Estimated by a model fitted to DFT

Crystal & Case & Method & Binding energy for E_F pinned at the conduction band's bottom [eV] \\
\hline
monoclinic HfO2 & Al on Hf's site next to interstitial Ni & estimated HSE06 & 0.33 \\